Predictions of a model fitted to DFT for real and hypothetical materials

compound & space group & theory & bulk elastic modulus [GPa] \\
\hline
InTa$_2$N$_2$ & Immm & ML-DFT (r2SCAN) & 196 \\
ordered Mg$_{0.4}$Zn$_{0.6}$Se$_{0.2}$S$_{0.8}$ & Imm2 & ML-DFT (r2SCAN) & 68 \\
TiCu$_3$ & Pm$\bar{3}$m & ML-DFT (PBEsol) & 160 \\
CaNb$_3$O$_6$ & R32 & ML-DFT (r2SCAN) & 150 \\
YInIr$_2$Sb$_2$ & Pmn2$_1$ & ML-DFT (r2SCAN) & 124 \\
Hf$_3$Ti$_2$Ru$_6$O$_{20}$ & P$\bar{4}$3m & ML-DFT (r2SCAN) & 245 \\
LiLaZn2O4 & I4/mmm & ML-r2SCAN+U & 135 \\
MgGa$_4$Te$_7$ & P4/mnc & ML-DFT (r2SCAN) & 22.8 \\
BTlPb & P4/nmm & ML-r2SCAN+rVV10 & 39.5 \\
Ba2Ac8Lu3Sc3O24 & P-3m1 & ML-DFT (r2SCAN) & 140 \\
PtGa2 & I41/acd & ML-DFT (r2SCAN) & 130 \\
CsNbBr$_6$ & C2/c & ML-r2SCAN+rVV10 & 15.1 \\